Formula & Space group & Theory & Electron band mass [m0] \\
\hline
KNa7In24S40 & Pbam & ML-r²SCAN & 0.242 \\
C9H9Br3N2O3 & P-1 & ML-r2SCAN+rVV10 & 6.4 \\
CsHfCuSi6Se12 & P21/c & ML-r2SCAN+rVV10 & 2.12 \\
CsTlCe2S4 & P-6m2 & ML-r²SCAN & 5.6 \\
Ca3Mo2Ce4O14 & C2/c & ML-r2SCAN+U & 37 \\
HfTe4Cl6 & P-1 & ML-r2SCAN+rVV10 & 1.25 \\
Gd3Fe3Cu4O13 & Pnnm & ML-r2SCAN+U & 4.2 \\
GdSb3O9 & P21/m & ML-r²SCAN & 0.38 \\
Na2SnCl4 & Fmm2 & ML-r2SCAN+rVV10 & 0.61 \\
CdGeS3 & P21/c & ML-r2SCAN+rVV10 & 0.35 \\
C13H16N6O & P-1 & ML-r2SCAN+rVV10 & 6.4 \\
C24H48Mg2O2 & P-1 & ML-r2SCAN+rVV10 & 3.2 \\
KPaN2 & R-3m & ML-r²SCAN & 2.9 \\
Tl5Se5Cl & P21/m & ML-r2SCAN+rVV10 & 0.39 \\
LuNb4Tl9O15 & I4/m & ML-r²SCAN & 0.61 \\
C5H7N3OS & P-1 & ML-r2SCAN+rVV10 & 4.4 \\
Co5O8 & C2 & ML-r2SCAN+U & 3.3 \\
CaAuTe & Cc & ML-r2SCAN+rVV10 & 0.32 \\
Mg3Ni3MnO8 & R-3m & ML-r2SCAN+U & 1.42 \\
CdZnO2 & Pc & ML-r²SCAN & 0.137 \\
LaAgPbSeS2 & Cmcm & ML-r²SCAN & 0.73 \\
ScIn3Se6 & P-31m & ML-r2SCAN+rVV10 & 0.30 \\
NaCa3MgSb2Cl9 & P2/m & ML-r2SCAN+rVV10 & 0.73 \\
CsRb2CaF5 & Immm & ML-r²SCAN & 0.54 \\